Task: estimate the ML-r2SCAN result for V_{In}^× in silver indium sulfide AgInS2 (space group I41/amd) (indium chemical potential at its upper limit).
Answer: defect formation energy 2.76 eV

Q: What does ML-r²SCAN+rVV10 give for C12H9CdCl2As3 (space group P-1)?
A: The estimated VBM–CBM gap is 2.89 eV.

Q: What does ML-r²SCAN+U+rVV10 give for the cesium tantalum tungsten oxide CsTaWO6 (space group Imma) (300 K)?
A: The isotopically pure κ_ph is 2.67 W m⁻¹ K⁻¹.

Task: estimate the ML model of the study of adsorption in HSE06 (starting from r²SCAN's structures) result for the (101) facet of Ti-In-Zn compound Ti3InZn2 (space group P4/mmm).
Answer: hybrid-DFT (HSE06) adsorption energy for *Cl -2.42 eV

Q: What does ML-r2SCAN give for the calcium indium aluminum oxide Ca2InAlO5 (space group Cmc21) (300 K)?
A: The isotopically pure κ_ph is 4.6 W m⁻¹ K⁻¹.

Task: estimate the ML-r2SCAN result for the (111) facet of Mo-Fe-Pd-Sn compound Mo4Fe3Pd4Sn4 (space group P-43m).
Answer: surface energy 1.57 J m-2

Q: What does ML-r2SCAN give for the scandium hafnium nitride ScHfN2 (space group R-3m)?
A: The bulk modulus B_0 is 248 GPa.

Q: What does ML-r²SCAN+rVV10 with HSE06 band edges give for rhombohedral InF3(01-12) on a monoclinic Nb2O5(001) substrate?
A: The E_v(film) - E_v(substrate) is -2.12 eV.